Values estimated by a neural network for known or invented materials

ML-r2SCAN+rVV10 with HSE06 band edges run on BeSiP2 (I-42d), O on P's site, in the growth that favours it most (remark: further charges may be stable) finished: midgap formation energy = 2.96 eV
ML-r2SCAN+rVV10 with HSE06 band edges run on Cd2ZnTe2S (Cmc21), Ge on Zn's site, in the growth that favours it most (remark: further charges may be stable) finished: midgap formation energy = 0.84 eV
an ML model of the study of a defect (r2SCAN, against HSE06's band edges) run on LiTlCd2FeS4 (P3m1, #156), F_{Fe} defect (remark: further charges may be stable) finished: mid-gap defect formation energy in the most favourable chemical-potential limit = 1.05 eV
ML-r2SCAN with HSE06 band edges run on In4SeTe5 (C2/m), In vacancy, in the growth that favours it most (remark: further charges may be stable) finished: midgap formation energy = 0.99 eV